Machine-learning estimates, not calculations

ML-estimated r2SCAN+rVV10 gives an orthorhombic Cu3Sn(100)/W(110) (Im-3m) junction a work of separation of 3.79 J/m².